Compound & Space group & Method & Remark & Result \\
\hline
Sc10Mn4Zn5MoPt2 & Fmm2 & ML-r²SCAN & - & estimated band gap 0.0 eV \\
Nb21.4Si9Ta4.1O32.7N32.7 glass & - & ML-r2SCAN+rVV10 & a learned potential made the glass & density 5.2 g/cm³ \\
ZrTi2PoO8 (001) & I41/a & ML-r²SCAN & - & surface energy 0.9 J/m2 \\
tin (100)–La-terminated lanthanum oxyorthosilicate (010) interface & - & ML-r2SCAN+rVV10 & this method failed a lab check & work of separation 0.6 J/m² \\